Machine-learning estimates, not calculations

crystal & theory & ideal work of separation [J/m2] \\
\hline
P63/mmc InGaO3(0001) on Pnna BiTaO4(010) & surrogate r²SCAN+rVV10 & 0.96 \\